Machine-learning estimates for possibly hypothetical materials (not simulated directly).

Crystal, Symmetry, System, Theory, Remark, Result
hexagonal LiMg6B2, P-6m2, (10-10) surface, ML-r²SCAN, -, electron work function 3.4 eV
hexagonal MnGeP2F14, P6_322, (10-12) surface, ML-r²SCAN+rVV10, -, E_surf 0.2 J/m^2
cubic Gd3In5O12, I-43m, -, ML-HSE, -, predicted band gap 3.3 eV
cubic CaYHg2, Fm-3m, (331) surface, ML-r²SCAN+rVV10, -, E_surf 1.1 J/m^2
triclinic NaInMo2O8, P-1, -, ML-HSE, -, ε_inf 3.3
cubic CdS(110) on ZrCoBi(110), -, -, ML-r²SCAN+rVV10 with HSE06 band edges, -, valence band offset of CdS with respect to ZrCoBi -1.7 eV
BeAl2O4(101) covered by Ag(001), -, -, ML-r²SCAN+rVV10 with HSE06 band edges, -, electron barrier height 4.7 eV
"W–Au–B amorphous alloy (64 at.% W, 7 at.% Au and 29 at.% B)", -, -, ML-r²SCAN, a learned potential made the glass; the modulus is about 15% above a fully relaxed glass's, elastic modulus (E) 251 GPa
In0.1875Ga0.8125As0.0625Sb0.9375/Al0.3125Ga0.6875As0.9375Sb0.0625 heterojunction grown on InP(001), -, -, ML-HSE06 + SOC, this method failed a lab check, valence band offset of In0.1875Ga0.8125As0.0625Sb0.9375 with respect to Al0.3125Ga0.6875As0.9375Sb0.0625 0.8 eV
monoclinic Y8CoCr2, C2/m, -, ML-r²SCAN, -, G 24 GPa
BL SnBr4O12, -, -, ML-r²SCAN+rVV10, this method failed a lab check, W_sep 0.46 J/m^2
Ga2S3, Cc, Se on S's site, ML-r²SCAN with HSE06 band edges, further charges may be stable, (0/-1) CTL above the VBM 2.8 eV
a-SiO2/a-HfO2 (oxide layer: 50% Y + 50% Tm), -, -, ML-r²SCAN, a learned potential made the glass; this method failed a lab check; the HfO2 is largely crystalline, ΔV_th -0.32 V
a-Ta0.42Si0.39La0.11Ti0.08Ox, -, -, ML-r²SCAN, a learned potential made the glass, predicted band gap including tail states 3.6 eV
monoclinic Lu2SnO4, P2/c, -, ML-r²SCAN+rVV10, -, effective mass (holes) 1.3 mₑ
monoclinic Ti5IrC4, C2, -, ML-r²SCAN, -, ΔH_f -0.9 eV/atom